Task: estimate the ML-r²SCAN result for a-SiO$_{2}$/(Ce,Ti)O$_{x}$/a-HfO$_{2}$ (Ce:Ti = 75:25 in the interlayer) (remark: a learned potential made the glass; this method failed a lab check; the HfO2 is largely crystalline).
Answer: threshold voltage shift -0.449 V